Estimates, from a fitted model

# ML-estimated volume per atom [Å^3]; ML-estimated formation enthalpy [eV/at.]; ML-estimated bulk modulus [GPa]
KCr₂PO₆ | 12.20, -2.47, 93
PtP | 15.71, -0.57, 186
AgNiSb₂ | 19.91, -0.16, 84
CsAuF₄ | 20.1, -1.88, 17.7
C₂Li₆O₄BrS₂Cl | 15.63, -1.70, 25.3
Sm2GaB13H10Se4O29 | 11.15, -2.13, 53
PH10C4S2I3 | 16.55, -0.09, 9.0
H4C6IBrO | 14.60, -0.04, 10.4
Na₃SmGa₃Cd₁₂S₁₂I | 24.3, -0.82, 45.0
Yb₁₀Si₃Mg₇ | 27.3, -0.35, 38.4
SbAu | 23.3, -0.05, 68
KSe₅ (Cmcm) | 29.7, -0.36, 13.0
Cs₃Re₃S₄Br₄ (Fm3̄m) | 32.1, -1.09, 13.4
Nd₂Pt₂Mg | 22.8, -0.95, 87
Ca5.45As7Ru8.55 | 18.20, -0.69, 110
Hg₄Sb₂I₃ | 33.2, -0.23, 23.1